Machine-learning estimates, not calculations

Formula  Symmetry  Case  Functional  Remark  Result
α-quartz GeO2  -  Mg-Sr pair (Mg_Ge–Sr_Ge)  ML-predicted HSE06 hybrid DFT  -  binding energy (positive if they attract) (Mg_Ge(-1) + Sr_Ge(-2) → Mg_Ge–Sr_Ge(-3)) -0.21 eV
corundum (Al2O3)  -  C-K pair (C_O–K_Al)  estimated HSE06 hybrid DFT  -  binding energy (positive if they attract) (Fermi level at the valence band's top) 3.4 eV
HfO2  Pca2_1  Zr-Li pair (Zr_Hf–Li_i)  surrogate HSE06 hybrid DFT  -  binding energy (positive if they attract) (between neutral defects) 0.29 eV
Si  -  Pd on a lattice site complexed with an interstitial vanadium atom  ML-estimated HSE06 hybrid DFT  shallow levels aren't counted  transition level above valence band (0/-1) 0.93 eV
monoclinic Ga2O3  -  Li-Mo pair (Li_Ga–Mo_Ga)  estimated HSE06 hybrid DFT  -  binding energy (positive if they attract) (between neutral defects) 4.15 eV
3C-SiC  -  Cr diffusing interstitially, q=0  ML-r2SCAN meta-GGA  -  migration barrier 3.16 eV
low quartz (SiO2)  -  Cu-N pair (Cu_Si–N_O)  estimated HSE06 hybrid DFT  -  binding energy (positive if they attract) (Fermi level at the conduction band's bottom) -2.27 eV
GaN  -  vacancy-Ga pair (Vac_N–Ga_i)  estimated HSE06 hybrid DFT  -  binding energy (positive if they attract) (v_N(+1) + Ga_i(+1) → v_N–Ga_i(+2)) 2.1 eV
bixbyite In2O3  -  As-Y pair (As_In–Y_In)  surrogate HSE06 hybrid DFT  -  binding energy (positive if they attract) (As_In(+2) + Y_In(0) → As_In–Y_In(+2)) 0.21 eV
anatase TiO2  -  Si diffusing interstitially, q=+2  surrogate r2SCAN meta-GGA  -  migration barrier 1.31 eV
monoclinic ZrO2  P2_1/c  Mg-vacancy pair (Mg_Zr–Vac_Zr)  ML-predicted HSE06 hybrid DFT  -  binding energy (positive if they attract) (Mg_Zr(-2) + v_Zr(-2) → Mg_Zr–v_Zr(-4)) 0.16 eV
Ge  -  vacancy-assisted diffusion of substitutional O on Ge sites, q=-2  ML-predicted r2SCAN meta-GGA  -  migration barrier 1.21 eV